{"compound": "Au3PdSe3", "space_group": "Cm", "method": "ML-r2SCAN, quasi-harmonic to first order", "mean linear thermal expansion coefficient at 300 K from r2SCAN [10⁻⁶/K]": 9.4}
{"compound": "Al3Ir4Zn", "space_group": "R-3m", "method": "ML-r2SCAN, quasi-harmonic to first order", "mean linear thermal expansion coefficient at 300 K from r2SCAN [10⁻⁶/K]": 7.6}
{"compound": "In5Si2", "space_group": "P-3m1", "method": "ML-r2SCAN, quasi-harmonic to first order", "mean linear thermal expansion coefficient at 300 K from r2SCAN [10⁻⁶/K]": 19.2}
{"compound": "WTeP2", "space_group": "P63/mmc", "method": "ML-r²SCAN", "αV/3 at 300 K [10⁻⁶/K]": 7.1}
{"compound": "Cr2Ga3Ag", "space_group": "P3", "method": "ML-r²SCAN", "αV/3 at 300 K [10⁻⁶/K]": 20.1}
{"compound": "Li5CuO3", "space_group": "P3m1", "method": "ML-r²SCAN", "αV/3 at 300 K [10⁻⁶/K]": 19.5}
{"compound": "Mg2O4Zr", "space_group": "Imma", "method": "ML-r2SCAN, quasi-harmonic to first order", "mean linear thermal expansion coefficient at 300 K from r2SCAN [10⁻⁶/K]": 7.0}
{"compound": "Ag6Cu2Ge2Zn3", "space_group": "I-43m", "method": "ML-r2SCAN, quasi-harmonic to first order", "mean linear thermal expansion coefficient at 300 K from r2SCAN [10⁻⁶/K]": 22.4}
{"compound": "Ag37Bi2", "space_group": "I422", "method": "ML-r2SCAN, quasi-harmonic to first order", "mean linear thermal expansion coefficient at 300 K from r2SCAN [10⁻⁶/K]": 20.7}
{"compound": "GeZn", "space_group": "Pnma", "method": "ML-r²SCAN", "αV/3 at 300 K [10⁻⁶/K]": 17.0}
{"compound": "Hf2N3Ta", "space_group": "P63/mmc", "method": "ML-r2SCAN, quasi-harmonic to first order", "mean linear thermal expansion coefficient at 300 K from r2SCAN [10⁻⁶/K]": 5.7}
{"compound": "Ir2O9RhYb3", "space_group": "Imm2", "method": "ML-r²SCAN", "αV/3 at 300 K [10⁻⁶/K]": 6.6}
{"compound": "CaO14Si5Zn3", "space_group": "P-1", "method": "ML-r2SCAN, quasi-harmonic to first order", "mean linear thermal expansion coefficient at 300 K from r2SCAN [10⁻⁶/K]": 4.2}
{"compound": "C3Ti2V", "space_group": "P-3m1", "method": "ML-r2SCAN, quasi-harmonic to first order", "mean linear thermal expansion coefficient at 300 K from r2SCAN [10⁻⁶/K]": 6.7}
{"compound": "Ag5Pd2Sr4", "space_group": "P2/m", "method": "ML-r2SCAN, quasi-harmonic to first order", "mean linear thermal expansion coefficient at 300 K from r2SCAN [10⁻⁶/K]": 18.0}
{"compound": "B4CoEr", "space_group": "Pbam", "method": "ML-r2SCAN+rVV10, quasi-harmonic to first order", "mean linear thermal expansion coefficient at 300 K from r2SCAN [10⁻⁶/K]": 6.6}
{"compound": "La2O6Re", "space_group": "P42/mnm", "method": "ML-r2SCAN, quasi-harmonic to first order", "mean linear thermal expansion coefficient at 300 K from r2SCAN [10⁻⁶/K]": 4.6}
{"compound": "Al3C3Hf2Nb4", "space_group": "C2/c", "method": "ML-r2SCAN, quasi-harmonic to first order", "mean linear thermal expansion coefficient at 300 K from r2SCAN [10⁻⁶/K]": 6.4}
{"compound": "HfSiZn2", "space_group": "P4/mmm", "method": "ML-r²SCAN", "αV/3 at 300 K [10⁻⁶/K]": 13.0}
{"compound": "B2O14P2Pt3Sn3", "space_group": "Cm", "method": "ML-r²SCAN", "αV/3 at 300 K [10⁻⁶/K]": 5.7}
{"compound": "B3Be3MgO18P3Ti", "space_group": "P-6c2", "method": "ML-r2SCAN, quasi-harmonic to first order", "mean linear thermal expansion coefficient at 300 K from r2SCAN [10⁻⁶/K]": 1.1}
{"compound": "Mg3Nb2O8", "space_group": "Cmce", "method": "ML-r²SCAN", "αV/3 at 300 K [10⁻⁶/K]": 7.6}
{"compound": "Pr3P2", "space_group": "C2/m", "method": "ML-r2SCAN, quasi-harmonic to first order", "mean linear thermal expansion coefficient at 300 K from r2SCAN [10⁻⁶/K]": 9.0}
{"compound": "AuIr2Pd9", "space_group": "P4/mmm", "method": "ML-r²SCAN", "αV/3 at 300 K [10⁻⁶/K]": 11.3}
{"compound": "Al2AsSb", "space_group": "Pmn21", "method": "ML-r2SCAN+rVV10, quasi-harmonic to first order", "mean linear thermal expansion coefficient at 300 K from r2SCAN [10⁻⁶/K]": 4.7}
{"compound": "CaNb4O11", "space_group": "Ccce", "method": "ML-r²SCAN", "αV/3 at 300 K [10⁻⁶/K]": 5.8}
{"compound": "AuBi2Hf5", "space_group": "I4/mcm", "method": "ML-r2SCAN, quasi-harmonic to first order", "mean linear thermal expansion coefficient at 300 K from r2SCAN [10⁻⁶/K]": 9.8}
{"compound": "CuMgO8Rh4", "space_group": "P21", "method": "ML-r2SCAN, quasi-harmonic to first order", "mean linear thermal expansion coefficient at 300 K from r2SCAN [10⁻⁶/K]": 5.4}
{"compound": "CaFO3V", "space_group": "P21", "method": "ML-r2SCAN, quasi-harmonic to first order", "mean linear thermal expansion coefficient at 300 K from r2SCAN [10⁻⁶/K]": 14.8}
{"compound": "CaH6Na2", "space_group": "Pban", "method": "ML-r2SCAN, quasi-harmonic to first order", "mean linear thermal expansion coefficient at 300 K from r2SCAN [10⁻⁶/K]": 28.9}
{"compound": "C3TaTh2", "space_group": "Immm", "method": "ML-r2SCAN, quasi-harmonic to first order", "mean linear thermal expansion coefficient at 300 K from r2SCAN [10⁻⁶/K]": 7.2}
{"compound": "Cr2GeSiZn2", "space_group": "I-4", "method": "ML-r2SCAN, quasi-harmonic to first order", "mean linear thermal expansion coefficient at 300 K from r2SCAN [10⁻⁶/K]": 14.5}